# Estimates from a network trained on simulations for real and hypothetical materials (not simulated directly)

- P42/mnm RuO2(100) on Pm-3m YPt3(111): ML-r²SCAN+rVV10 (remark: this method failed a lab check) work of separation 2.59 J/m²
- hexagonal NiSb(10-10)/tetragonal Cu2ZnGeSe4(001) junction: ML-r²SCAN+rVV10 (remark: this method failed a lab check) work of separation 0.56 J/m²
- Fm-3m GdSb(100) on P43212 Cu2S(101): ML-r²SCAN+rVV10 (remark: this method failed a lab check) work of separation 1.11 J/m²
- tetragonal RuO2(100)/orthorhombic Sb2S3(100) junction: ML-r²SCAN+rVV10 (remark: this method failed a lab check) work of separation 0.64 J/m²
- cubic Al(111)/hexagonal YSi2(11-20) junction: ML-r²SCAN+rVV10 (remark: this method failed a lab check) work of separation 1.41 J/m²
- cubic CoAl2O4(110)/HfO2(010) [Pbca] junction: ML-r²SCAN+rVV10 (remark: this method failed a lab check) work of separation 2.71 J/m²
- cubic Pt(111)/rhombohedral Bi2Te2Se(0001) junction: ML-r²SCAN+rVV10 (remark: this method failed a lab check) work of separation 1.36 J/m²
- P4/nmm SrHCl(001) on P63/mmc Nb2AlC(0001): ML-r²SCAN+rVV10 (remark: this method failed a lab check) work of separation 1.14 J/m²